At the ML-r²SCAN+rVV10 with HSE06 band edges level, 1L InSe on a TiN(110) electrode (remark: this method failed a lab check) shows a Schottky barrier to the conduction band of 0.64 eV.
At the ML-r²SCAN+rVV10 with HSE06 band edges level, 1L BiOBr on an Y(0001) electrode (remark: this method failed a lab check) shows a Schottky barrier to the conduction band of -0.71 eV.
At the ML-r²SCAN+rVV10 with HSE06 band edges level, monolayer ZrNCl on As(01-12) (remark: this method failed a lab check) shows a Schottky barrier to the conduction band of 0.22 eV.
According to ML-r²SCAN+rVV10 with HSE06 band edges, monolayer BiOBr on MoSi2(110) (remark: this method failed a lab check) has a Schottky barrier to the conduction band of -0.59 eV.